Q: What does ML-r2SCAN+U give for Sr2MnTiO5 (Ima2)?
A: The effective mass of electrons is 1.02 m_0.

Task: estimate the ML-r²SCAN result for TlFeO2 (Fd-3m).
Answer: effective mass of electrons 2.00 m_0